Estimates, from a fitted model

# ML-estimated refractive index; ML-estimated high-frequency dielectric constant; ML-estimated polycrystalline bulk modulus [gigapascals]
NaCaCl3(H2O)2 (Pnma): 1.6 2.51 23.5
Li4CdBi2Cl12: 1.9 3.55 23.6
PCs5C2O6: 1.7 2.71 23.9
Rb2Mn2Mo0.15S2.85O12 (P213): 1.6 2.69 40.5
Ba3MoN4: 2.4 5.6 63
P2PbS6: 2.6 6.3 27.0
B3PbS3F5: 1.8 3.33 21.8
AlIn6Te10: 3.1 8.3 25.2
Zr0.44Y0.56O1.893: 2.0 4.17 165
K2NiSe2O14H12: 1.5 2.36 25.7
RbCo0.2Pd0.8Cl3: 1.9 3.53 18.2
SiAgH8N2F7: 1.4 2.05 23.4
Ta2PbO6: 2.4 5.4 152
Na1.75K0.25HAlF6: 1.3 1.75 41.9
Yb0.98Y0.02PO4 (I4_1/amd): 1.7 3.07 149
Na2NiGe2O6: 1.7 2.81 79
CsBaFeF6: 1.5 2.26 29.9
BaGe0.8Zr0.2O3: 1.8 3.31 86
N2I8SnF6: 2.2 4.46 10.6
K3Gd3Mo7WO30: 1.9 3.86 61
AgAsH2O4: 1.7 2.95 43.5
Gd6Cu3H2O13: 2.2 4.96 127
Be2VO4: 2.0 3.90 166
cesium zinc trifluoride (CsZnF3): 1.5 2.22 43.3